- Fd-3m ZnGa2O4(100) on Fm-3m ZrO2(111), fit 2: ML-r2SCAN+rVV10 (remark: this method failed a lab check) interface separation energy 2.0 J/m^2
- P-4m2 AlInP2(100) [zincblende (110)] on R-3m KICl2(01-12), fit 2: ML-r2SCAN+rVV10 (remark: this method failed a lab check) interface separation energy 0.9 J/m^2
- P63/mmc PtSn(10-11) on P63/mmc Ti2AlC(0001): ML-r2SCAN+rVV10 (remark: this method failed a lab check) interface separation energy 4.1 J/m^2
- film of LaRu2(110) on CuGaS2(110): ML-r2SCAN+rVV10 (remark: this method failed a lab check) interface separation energy 2.3 J/m^2
- film of Sr2Ta2O7(010) on Si(110): ML-r2SCAN+rVV10 (remark: this method failed a lab check) interface separation energy 1.1 J/m^2
- Cmcm ZrGe2(010) on C2/m Ga2O3(100): ML-r2SCAN+rVV10 (remark: this method failed a lab check) interface separation energy 1.4 J/m^2
- R-3m PdCoO2(0001) on P63/mmc Co(10-10): ML-r2SCAN+rVV10 (remark: this method failed a lab check) interface separation energy 4.9 J/m^2
- film of Ni(100) on BaSnO3(100): ML-r2SCAN+rVV10 (remark: this method failed a lab check) interface separation energy 2.3 J/m^2